Estimated by a model fitted to DFT

According to ML-r²SCAN+rVV10, hexagonal Co(0001) deposited on orthorhombic ZrSi(010) has a work of separation (WoS) of 3.83 J/m². At the ML-r²SCAN+rVV10 level, Pnnm PtGe2(010) on P63/mmc Ta2AlC(0001) shows a work of separation (WoS) of 3.62 J/m². At the ML-r²SCAN+rVV10 level, a film of Hf(0001) on Si$_2$N$_2$O(110) (remark: this method failed its lab check) shows an interfacial cleavage energy of 2.77 J/m². At the ML-r²SCAN+rVV10 level, a film of Re(0001) on OsO$_2$(101) (remark: this method has passed no lab check, and failed one on pairs that react) shows an interfacial cleavage energy of 3.64 J/m². At the ML-r²SCAN+rVV10 level, tetragonal TaO$_2$(110) deposited on fcc Cu(111) shows a work of separation (WoS) of 1.49 J/m². According to ML-r²SCAN+rVV10, orthorhombic Ti$_3$B$_4$(001) deposited on cubic NiAl(110) has a work of separation (WoS) of 3.18 J/m². According to ML-r²SCAN+rVV10, orthorhombic PdGe(101) deposited on cementite-type Cr$_3$C(010) has a work of separation (WoS) of 4.19 J/m². According to ML-r²SCAN+rVV10, NaCl-type InTe(100) deposited on tetragonal PdS(110) (remark: this method failed a lab check: work of separation) has a work of separation (WoS) of 0.76 J/m².